Within ML-r2SCAN, Co₂CrNi in P4/mmm, tetragonal is found to have an imaginary part of the dielectric constant due to interband transitions at 1.25 eV of 41.4.
AsPtRh in Pnma, orthorhombic was studied in ML-r2SCAN, where its imaginary part of the dielectric constant due to interband transitions at 1.25 eV equals 31.0.
Within ML-r2SCAN, AuHf₃V₃ in C2/m, monoclinic is found to have an imaginary part of the dielectric constant due to interband transitions at 1.25 eV of 34.9.
Within ML-r2SCAN, Au₂Ga₃ in P3̄m1, trigonal is found to have an imaginary part of the dielectric constant due to interband transitions at 1.25 eV of 39.1.
Within ML-r2SCAN+rVV10, AsK₂Sr in P4mm, tetragonal is found to have an imaginary part of the dielectric constant due to interband transitions at 1.25 eV of 1.62.
CoMoTi₄ in P3m1, trigonal was studied in ML-r2SCAN, where its imaginary part of the dielectric constant due to interband transitions at 1.25 eV equals 39.0.
NbIn5CuRh5 in P4/mmm was studied in ML-r2SCAN, where its imaginary part of the dielectric constant due to interband transitions at 1.25 eV equals 28.9.
Within ML-r2SCAN, Al₂Co₃Ta in P4/mmm, tetragonal is found to have an imaginary part of the dielectric constant due to interband transitions at 1.25 eV of 21.5.
Within ML-r2SCAN, In₃Lu₂PtSi₄ in I4/mmm, tetragonal is found to have an imaginary part of the dielectric constant due to interband transitions at 1.25 eV of 37.4.
AlAu₃La in P2₁/m, monoclinic was studied in ML-r2SCAN, where its imaginary part of the dielectric constant due to interband transitions at 1.25 eV equals 33.1.
Within ML-r2SCAN, CuGeTa in Pnma, orthorhombic is found to have an imaginary part of the dielectric constant due to interband transitions at 1.25 eV of 30.3.
Within ML-r2SCAN, AlHf₂NTi in P4/mmm, tetragonal is found to have an imaginary part of the dielectric constant due to interband transitions at 1.25 eV of 23.7.
TaAuN in P-62m was studied in ML-r2SCAN, where its imaginary part of the dielectric constant due to interband transitions at 1.25 eV equals 21.2.
Within ML-r2SCAN, Ni4BiSb3O12 in P4mm is found to have an imaginary part of the dielectric constant due to interband transitions at 1.25 eV of 3.12.
Within ML-r2SCAN, Nb4FeNi3 in I4/mmm is found to have an imaginary part of the dielectric constant due to interband transitions at 1.25 eV of 38.6.
Within ML-r2SCAN, Ag₃P₂Pd₁₀Y₄ in Pm, monoclinic is found to have an imaginary part of the dielectric constant due to interband transitions at 1.25 eV of 26.4.